Estimated by a model fitted to DFT

With ML-estimated HSE06, we obtain for the lithium–nitrogen complex (Liᵢ–Nᵢ) in 4H-SiC (remark: shallow levels aren't counted) a transition level above valence band (+1/0) of 1.08 eV.